Estimated by a model fitted to DFT

{"formula": "V5Si3(101) (I4/mcm) on top of Te3SeO8(001) (P-1)", "xc": "ML-r²SCAN+rVV10", "remark": "this method failed a lab check: work of separation", "work of separation [J/m²]": 3.52}